Surrogate-model predictions for known or invented materials (not first-principles results):

1. amorphous Hf73La27 oxynitride with 50% N: ML-DFT (r2SCAN) (remark: a learned potential made the glass) low-frequency dielectric constant 25.0
2. monoclinic C$_9$H$_{13}$N$_3$OSSn (space group P2$_1$): ML-DFT (r2SCAN) static dielectric constant 4.30
3. P3$_1$21 GeO$_2$(10$\bar{1}$0)/I$\bar{4}$2m Ag$_2$ZnPbS$_4$(110): ML-r²SCAN+rVV10 (remark: this method failed a lab check) ideal work of separation 1.34 J m-2
4. glassy Te$_{74}$Se$_{17}$Sb$_9$: an ML model of a learned potential ρ$_{mass}$ 5.73 g/cm³